| Crystal | Space group | Case | Method | Remark | Result |
|---|---|---|---|---|---|
| Cr2In6O3F12 | P6/m | - | ML-HSE | - | predicted band gap Eg 2.51 eV |
| LaY15S8F6 | C2/m | - | ML-HSE | - | predicted band gap Eg 0.00 eV |
| amorphous Si0.67Zr0.33O0.96N0.69 | - | - | ML-r²SCAN with HSE06's shift | a learned potential made the glass; this method failed a lab check | predicted band gap energy by the Tauc method 3.80 eV |
| Ag2ZrO3 | C2/m | - | ML-r²SCAN | - | predicted band gap Eg 1.59 eV |
| amorphous HfO2-SiO2-B2O3-Nb2O5 (molar ratio 46.4:34.5:17.3:1.8) | - | - | ML-r²SCAN+rVV10 | a learned potential made the glass | formation energy per atom -3.13 eV/atom |
| (103)-oriented SrO2 surface | I4/mmm | - | ML-r²SCAN+rVV10 | - | E_vac − E_VBM 3.99 eV |
| (102)-oriented CaYMg6 surface | P4/mmm | - | ML-r²SCAN | - | vacuum work function 3.40 eV |
| MgV2O6 | Pbcn | vacant vanadium site | ML-HSE | further charges may be stable | (+/0) level relative to the valence band maximum 0.90 eV |
| PdB | I41/amd | (110) surface | an ML model of the study of adsorption in HSE06 (starting from r²SCAN's structures) | - | ΔE_ads(NH3) at the HSE06 level -1.03 eV |
| LaYFeAlO6 | P21 | - | ML-HSE | - | predicted band gap Eg 3.75 eV |
| RuSn4 | I41/acd | Ru_Sn–Sn_Ru double antisite, charge: 0 | ML-r²SCAN | - | formation energy of a close antisite pair 2.90 eV |
| Mn(BF4)2 | C2/m | - | ML-r²SCAN+U | - | mh 22.6 m_0 |
| In2NiO3 | Pnnm | - | ML-r²SCAN+U | - | bulk elastic modulus 119 GPa |
| interface of Zn0.0625Cd0.9375S0.0625Te0.9375 with InSb, (001) orientation, at the in-plane lattice constant of CdTe | - | - | ML-HSE06 with spin–orbit coupling | this method failed a lab check | VBO (Zn0.0625Cd0.9375S0.0625Te0.9375 relative to InSb) -0.69 eV |
| Hg3SbAsS3 | Pc | Hg vacancy | ML-r²SCAN+rVV10 with HSE06 band edges | further charges may be stable | (0/-) level relative to the valence band maximum 0.43 eV |
| Y3Co4Ga4 | I-43m | - | ML-r²SCAN | - | shear modulus 43.2 GPa |
| Tb2AgGa5 | Cmcm | - | ML-r²SCAN | - | bare plasma frequency ωpl 3.24 eV |
| Ca3TaAl12RhO25 | P-421m | - | ML-HSE | - | predicted band gap Eg 4.14 eV |
| PtZn on SiGe(110) | - | - | ML-r²SCAN | - | interfacial energy per unit area (γ_int) 0.35 J/m² |
| Cd2GeTeO6 | R3 | - | ML-r²SCAN | - | predicted band gap Eg 1.84 eV |
| SrCuTeF | P4/nmm | Li at the Sr position | ML-DD-RSH-CAM | further charges may be stable | (0/-) level relative to the valence band maximum 0.07 eV |
| GdAlO3(100) [Pnma]/CuGaSe2(110) [I-42d] heterojunction | - | - | ML-r²SCAN+rVV10 with HSE06 band edges | 4f levels left out | VBO (GdAlO3 relative to CuGaSe2) -3.30 eV |
| Al4V2O11 | P321 | - | ML-r²SCAN | - | shear modulus 53 GPa |
| Sr4Sn6Sb2As9 | Cm | - | ML-r²SCAN+rVV10 | - | ΔEf -0.55 eV/atom |